ML-r2SCAN+rVV10 predicts that Fm-3m K2O(111) on I-42d CuBS2(110) (remark: this method failed a lab check) has a work of separation per unit area of 0.33 J/m². ML-r2SCAN+rVV10 predicts that a film of hexagonal titanium(0001) on tetragonal SrTiN2(001) (remark: this method failed a lab check) has a work of separation per unit area of 1.94 J/m².